1. amorphous Zr85W15 oxide: ML-r²SCAN+rVV10 (remark: a learned potential made the glass) Young's modulus 117 GPa
2. amorphous Se0.69Sb0.25S0.06: ML-r²SCAN+rVV10 (remark: a learned potential made the glass) Young's modulus 17.5 GPa
3. amorphous Si0.54K0.4Ge0.06O1.4: ML-r²SCAN+rVV10 (remark: a learned potential made the glass) Young's modulus 37.2 GPa
4. amorphous Ni0.52Fe0.38Ti0.1: ML-r²SCAN (remark: a learned potential made the glass; the modulus is about 15% above a fully relaxed glass's) Young's modulus 134 GPa
5. amorphous B0.61Te0.18Ca0.11Hf0.1O1.59: ML-r²SCAN+rVV10 (remark: a learned potential made the glass) Young's modulus 52.4 GPa
6. amorphous silicon-carbon-hydrogen (58 at.% Si, 23 at.% C and 19 at.% H, density 2.321 g/cm³): ML-r²SCAN+rVV10 (remark: a learned potential made the glass) Young's modulus 129 GPa
7. amorphous Hf0.62Ta0.34O0.04 (density 2.441 g/cm³): ML-r²SCAN+rVV10 (remark: a learned potential made the glass) Young's modulus 109 GPa
8. amorphous silicon boron oxynitride (B/(Si+B) = 0.45, N/(N+O) = 0.06): ML-r²SCAN+rVV10 (remark: a learned potential made the glass) Young's modulus 48.1 GPa
9. amorphous S0.81Ta0.19: ML-r²SCAN+rVV10 (remark: a learned potential made the glass) Young's modulus 20.6 GPa
10. amorphous Nb0.8Ta0.2Ox: ML-r²SCAN+rVV10 (remark: a learned potential made the glass) Young's modulus 68 GPa
11. amorphous Ta0.45Al0.4Hf0.15O2.02: ML-r²SCAN+rVV10 (remark: a learned potential made the glass) Young's modulus 117 GPa
12. amorphous Sn0.63Si0.21Zr0.1In0.06O1.97: ML-r²SCAN+rVV10 (remark: a learned potential made the glass) Young's modulus 109 GPa
13. amorphous Al0.39B0.32Y0.29Ox: ML-r²SCAN+rVV10 (remark: a learned potential made the glass) Young's modulus 102 GPa
14. amorphous Si0.61Sc0.19Ti0.17La0.03O1.89: ML-r²SCAN+rVV10 (remark: a learned potential made the glass) Young's modulus 75 GPa
15. amorphous La54Ti37Nb9 oxide: ML-r²SCAN+rVV10 (remark: a learned potential made the glass) Young's modulus 90 GPa
16. amorphous Sn0.56Zn0.36Te0.08O1.64: ML-r²SCAN+rVV10 (remark: a learned potential made the glass) Young's modulus 111 GPa
17. amorphous Al0.59W0.35Si0.06O2.05: ML-r²SCAN+rVV10 (remark: a learned potential made the glass) Young's modulus 75 GPa
18. amorphous carbon-hydrogen (59 at.% C and 41 at.% H, density 2.285 g/cm³): ML-r²SCAN+rVV10 (remark: a learned potential made the glass) Young's modulus 289 GPa
19. amorphous Zr0.38Si0.33Hf0.29Ox: ML-r²SCAN+rVV10 (remark: a learned potential made the glass) Young's modulus 108 GPa
20. amorphous B37Y63: ML-r²SCAN (remark: a learned potential made the glass; the modulus is about 15% above a fully relaxed glass's) Young's modulus 53 GPa
21. amorphous Zn61Ta20Se19 oxide: ML-r²SCAN+rVV10 (remark: a learned potential made the glass) Young's modulus 78 GPa
22. amorphous As78In19Zn3 oxide: ML-r²SCAN+rVV10 (remark: a learned potential made the glass) Young's modulus 52.8 GPa
23. amorphous W0.45Cu0.44Al0.11: ML-r²SCAN (remark: a learned potential made the glass; the modulus is about 15% above a fully relaxed glass's) Young's modulus 152 GPa
24. amorphous hafnium silicon oxynitride (Si/(Hf+Si) = 0.37, N/(N+O) = 0.5): ML-r²SCAN+rVV10 (remark: a learned potential made the glass) Young's modulus 156 GPa